Learned estimates of DFT results for real and hypothetical materials (not simulated directly)

Q: What does ML-r²SCAN+D4 give for the (0001) surface plane of SnBi<sub>2</sub>S<sub>4</sub> (R-3m)?
A: The valence band maximum below the vacuum level is 6.22 eV.

Q: What does ML-HSE06 give for the (110) surface of Ba2ScTa3O11 (Immm) (from the bulk band edges)?
A: The valence band maximum below the vacuum level is 6.81 eV.